A fitted model's guesses for known or invented materials (not calculations):

ML-r2SCAN meta-GGA predicts that Al2ZnFeLa (space group P4/mmm) has an absorptive part ε_2 of the complex permittivity for 633 nm light of 18.8.
ML-r2SCAN meta-GGA predicts that BiCsO2 (space group C2/c) has an IR intensity of the most intense mode of 1046 km/mol.
ML-r²SCAN+rVV10 gives Zr2PO2 (space group R-3m) a reflectivity at the dip of 21.3 %.
ML-r²SCAN+rVV10 with HSE06 band edges gives a film of Pt2Si(112) on BeAl2O4(100) (remark: this method failed a lab check) a p-type barrier height of 2.99 eV.
ML-r2SCAN meta-GGA predicts that Al4CaGe3 (space group P4/mmm) has a 13 component of the elastic stiffness tensor in Voigt notation of 43 GPa.
ML-r2SCAN meta-GGA gives CeK8Si6O18 (space group R-3m) an energy separation between the two highest valence bands of 0.001 eV.
ML-r2SCAN meta-GGA predicts that In3BiMg2Se8 (space group R3m) (for T = 300 K) has a 90% quantile of the κ_L-weighted phonon frequency distribution of 71.8 cm-1.
ML-r2SCAN meta-GGA gives VTi11Si7B2 (space group R3m) a 13 component of the elastic stiffness tensor in Voigt notation of 65 GPa.